Surrogate-model predictions

estimated HSE06 predicts that B substituting for N directly beside one Ga atom in place of a host B atom in h-BN (P63/mmc) (remark: shallow levels aren't counted) has a ε(-1/-2) above the valence band maximum of 4.49 eV.